Machine-learning estimates, not calculations

With surrogate r²SCAN+rVV10, we obtain for Sc2C (10-10) on a NaCl (100) substrate (remark: this method failed a lab check: work of separation) a work of separation of 0.53 J m-2.
Calculations on CuAl2 (110) on an AgLaOS (001) substrate with surrogate r²SCAN+rVV10 (remark: this method failed a lab check: work of separation) yield a work of separation of 1.86 J m-2.
With surrogate r²SCAN+rVV10, we obtain for Pm-3m NiAl(111) on P-3m1 PtTe2(0001) a work of separation of 1.85 J m-2.
Calculations on LaSe (100) on a Re (10-11) substrate with surrogate r²SCAN+rVV10 yield a work of separation of 2.16 J m-2.
Calculations on Mo3Al2C (100) on a Cr (100) substrate with surrogate r²SCAN+rVV10 yield a work of separation of 4.93 J m-2.
Calculations on P21 Te2O5(001) on Cmc21 Si2N2O(110) with surrogate r²SCAN+rVV10 yield a work of separation of 2.55 J m-2.
Calculations on Hf (0001) on a LaOF (100) substrate with surrogate r²SCAN+rVV10 (remark: this method failed a lab check: work of separation) yield a work of separation of 1.43 J m-2.
Calculations on InAs (110) on a HfS3 (001) substrate with surrogate r²SCAN+rVV10 yield a work of separation of 0.25 J m-2.
Calculations on Al (100) on a CdCN2 (01-12) substrate with surrogate r²SCAN+rVV10 (remark: this method failed a lab check: work of separation) yield a work of separation of 0.72 J m-2.
With surrogate r²SCAN+rVV10, we obtain for Ir (110) on a Cu2S (101) substrate (remark: this method failed a lab check: work of separation) a work of separation of 2.97 J m-2.
With surrogate r²SCAN+rVV10, we obtain for Pnnm NiSb2(010) on Fm-3m NdTe(100) a work of separation of 1.13 J m-2.
With surrogate r²SCAN+rVV10, we obtain for ZnSb (100) on a Rb3AuO (110) substrate a work of separation of 0.62 J m-2.